Surrogate-model predictions

- zinc-blende BN, complex formed by a chlorine interstitial defect and a zirconium dopant on a boron site: ML-hybrid DFT (HSE06) (remark: shallow levels aren't counted) transition level ε(+1/0) measured from the VBM 3.1 eV